Properties predicted by machine learning for real and hypothetical materials:

Task: estimate the ML-DFT (r2SCAN) result for tetragonal Sr2Mn2OS2F2 (No. 139).
Answer: bulk modulus 77 GPa

Task: estimate the ML-HSE06+D3 result for monoclinic Mg2S2Cl3 (No. 5).
Answer: energy of formation -1.52 eV per atom

Task: estimate the ML-hybrid DFT (HSE06) result for the (10-1) facet of monoclinic BaCa4Ge2N6 (No. 12) (from the bulk band edges).
Answer: ionization potential 3.15 eV

Q: What does ML-r²SCAN+rVV10 give for trigonal CoSn2Te6 (cobalt tin telluride) (No. 164)?
A: The plasma frequency is 2.99 eV.

Task: estimate the ML-r²SCAN with hybrid band edges result for the Hf0.6Al0.4O1.8/1L-WSe2 interface (remark: a learned potential made the glass; this method failed a lab check).
Answer: electron barrier 1.58 eV

Q: What does ML-r²SCAN, quasi-harmonic to first order give for hexagonal Fe3Co3Ni2Ge4 (iron cobalt nickel germanide) (No. 187)?
A: The mean linear thermal expansion at 300 K by r2SCAN is 14.9 10⁻⁶/K.

Q: What does ML-DFT (r2SCAN) give for amorphous SiO2/HfO2 with an oxide layer of 75% C and 25% Ga (remark: a learned potential made the glass; this method failed a lab check; the HfO2 is largely crystalline)?
A: The threshold shift is -0.369 V.

Q: What does ML-hybrid DFT (HSE06) give for the (011) facet of orthorhombic La3SbO7 (No. 63) (from the bulk band edges)?
A: The ionization potential is 6.56 eV.

Q: What does ML-r²SCAN+rVV10 give for 1L-Bi2Se3 in contact with NiSi2(110)?
A: The unrelaxed work of separation is 0.42 J/m².

Q: What does ML-r²SCAN+rVV10 give for Tl2UPu2S6 (C2/m)?
A: The hole mass is 4.9 m_e.

Task: estimate the ML-r²SCAN with HSE06 band edges result for 6H-SiC(0001) with a Fe3Si overlayer (remark: this method failed a lab check).
Answer: electron barrier 0.91 eV

Task: estimate the ML-DFT (r2SCAN) result for monoclinic Sr2Al3Ge (strontium aluminum germanide) (No. 8).
Answer: energy of formation -0.38 eV per atom

Q: What does ML-r²SCAN+rVV10 give for a-Mg31P50Se19 (remark: a learned potential made the glass)?
A: The formation energy is -0.70 eV/atom.

Q: What does ML-r²SCAN+rVV10 give for a-Nb27Se18Ta55 (remark: a learned potential made the glass)?
A: The density is 12.34 g/cm³.

Task: estimate the ML-r²SCAN on a learned potential's paths result for Zr migration by the interstitial mechanism in Zr (Im-3m) (path: the easiest).
Answer: migration barrier 0.11 eV

Q: What does ML-DFT (r2SCAN) give for orthorhombic Hf-Cu compound HfCu2 (No. 62)?
A: The bulk modulus is 146 GPa.